Task: estimate the ML-r2SCAN+U result for TiCr3O9 (Cc).
Answer: isochoric specific heat at 298 K 0.66 J/(g K)